Machine-learning estimates, not calculations

- orthorhombic Bi2O2S(110) with an orthorhombic Y4C5(100) overlayer: ML-predicted r²SCAN+rVV10 (remark: this method failed a lab check: work of separation) work of separation W_sep 1.7 J/m²
- trigonal SrZn2P2(0001) with a cubic PtAl(100) overlayer: ML-predicted r²SCAN+rVV10 (remark: this method failed a lab check: work of separation) work of separation W_sep 1.6 J/m²
- cubic BP(100) with a cubic Ta3Al2C(100) overlayer: ML-predicted r²SCAN+rVV10 (remark: this method failed a lab check: work of separation) work of separation W_sep 3.5 J/m²
- C40 NbGe2(0001) with a hexagonal BaAg5(0001) overlayer: ML-predicted r²SCAN+rVV10 work of separation W_sep 2 J/m²
- anti-PbCl2-type Cs2S(100) with a hexagonal Nb3Te4(10-10) overlayer: ML-predicted r²SCAN+rVV10 (remark: this method failed a lab check: work of separation) work of separation W_sep 1.1 J/m²
- cubic SrMg(100) with a hexagonal ZrB2(11-20) overlayer: ML-predicted r²SCAN+rVV10 work of separation W_sep 2.6 J/m²
- cubic CuCl(100) with a rhombohedral Bi2Te3(0001) overlayer: ML-predicted r²SCAN+rVV10 work of separation W_sep 0.4 J/m²
- Fm-3m Pd(110) on P4/mmm K2PdCl4(100): ML-predicted r²SCAN+rVV10 (remark: this method failed a lab check: work of separation) work of separation W_sep 0.8 J/m²
- bcc Mo(111) with a monoclinic Hf2Te(001) overlayer: ML-predicted r²SCAN+rVV10 work of separation W_sep 2.3 J/m²
- P63mc InN(11-20) on P63/mmc MoS2(0001): ML-predicted r²SCAN+rVV10 work of separation W_sep 0.5 J/m²
- Pm-3n Nb3Sn(110) on Fm-3m NdTe(100): ML-predicted r²SCAN+rVV10 work of separation W_sep 2.2 J/m²
- cubic Fe(100) with a tetragonal V3B2(100) overlayer: ML-predicted r²SCAN+rVV10 work of separation W_sep 5.9 J/m²
- hexagonal Ti(10-11) with a CsCl-type TmTl(110) overlayer: ML-predicted r²SCAN+rVV10 work of separation W_sep 2.8 J/m²
- orthorhombic BaZnOS(010) with a hexagonal NbN(10-12) overlayer: ML-predicted r²SCAN+rVV10 (remark: this method failed a lab check: work of separation) work of separation W_sep 1.3 J/m²
- P42/mnm IrO2(110) on Pm-3m ScPt(110): ML-predicted r²SCAN+rVV10 work of separation W_sep 4.1 J/m²
- F-43m CuI(100) on I4/mmm K2HgO2(001): ML-predicted r²SCAN+rVV10 work of separation W_sep 0.3 J/m²
- rhombohedral RbTmO2(10-11) with a cubic ScSb(100) overlayer: ML-predicted r²SCAN+rVV10 (remark: this method failed a lab check: work of separation) work of separation W_sep 0.4 J/m²
- Al(111) on top of polar orthorhombic hafnia-structured ZrO2(210): ML-predicted r²SCAN+rVV10 (remark: this method failed a lab check: a work of adhesion's change between two substrates) work of separation W_sep 1.3 J/m²
- M-LiTa3O8(010) with an orthorhombic YAlO3(110) overlayer: ML-predicted r²SCAN+rVV10 work of separation W_sep 2.4 J/m²
- tetragonal Ba3SiO5(001) with a tetragonal TiGa3(112) overlayer: ML-predicted r²SCAN+rVV10 (remark: this method failed a lab check: work of separation) work of separation W_sep 1.4 J/m²
- I4/mmm In(110) on Pn-3m Cu2O(110): ML-predicted r²SCAN+rVV10 (remark: this method failed a lab check: work of separation) work of separation W_sep 1.6 J/m²
- trigonal SrZn2P2(0001) with a hexagonal PdTe(0001) overlayer: ML-predicted r²SCAN+rVV10 (remark: this method failed a lab check: work of separation) work of separation W_sep 1.8 J/m²
- orthorhombic BaB2Se6(001) with a trigonal HfTe2(0001) overlayer: ML-predicted r²SCAN+rVV10 (remark: this method failed a lab check: work of separation) work of separation W_sep 0.3 J/m²
- I4/mcm CoSn2(110) on Pm-3m Pd3Sn(100): ML-predicted r²SCAN+rVV10 work of separation W_sep 3 J/m²
- monoclinic Bi2In4S9(001) with a tetragonal MoSi2(110) overlayer: ML-predicted r²SCAN+rVV10 (remark: this method failed a lab check: work of separation) work of separation W_sep 1.4 J/m²
- tetragonal Ba2SnO4(001) with a delafossite PtCoO2(0001) overlayer: ML-predicted r²SCAN+rVV10 (remark: this method failed a lab check: work of separation) work of separation W_sep 1.3 J/m²
- Be(0001) on top of Sr-terminated SrZrO3(010): ML-predicted r²SCAN+rVV10 (remark: this method failed a lab check: a work of adhesion's change between two substrates) work of separation W_sep 1 J/m²
- Pm-3m NiAl(110) on P-3m1 MgI2(0001): ML-predicted r²SCAN+rVV10 (remark: this method failed a lab check: work of separation) work of separation W_sep 0.2 J/m²
- Fd-3m LiZn(110) on Fm-3m NbN(100): ML-predicted r²SCAN+rVV10 work of separation W_sep 1.5 J/m²
- Pm-3m Ba3SnO(100) on Pnma IrSi(011): ML-predicted r²SCAN+rVV10 work of separation W_sep 2.1 J/m²
- Ta(110) on top of TaN-terminated tungsten carbide-structured TaN(10−11): ML-predicted r²SCAN+rVV10 (remark: this method has passed no lab check, and failed one on pairs that react) work of separation W_sep 5 J/m²
- hexagonal SrAgP(0001) with a tetragonal MgF2(100) overlayer: ML-predicted r²SCAN+rVV10 work of separation W_sep 0.6 J/m²